# Values estimated by a neural network (not first-principles results)

CuTlO3 in P2_1/c by ML-r²SCAN -> universal anisotropy index A^U 1.58
a-HfO2–Al2O3–Y2O3 (86.4 mol% HfO2, 9.1 mol% Al2O3, 4.5 mol% Y2O3) by ML-r²SCAN+rVV10 (remark: a learned potential made the glass) -> mean number of nearest neighbours around a cation 6.17
ordered CaSe0.5S0.5 in R-3m by ML-r²SCAN+rVV10 -> ωLO,max at Γ 323 cm^-1
BiCu5Zr3S10 in R32 by ML-r²SCAN -> Eg (r2SCAN, no SOC) 1.00 eV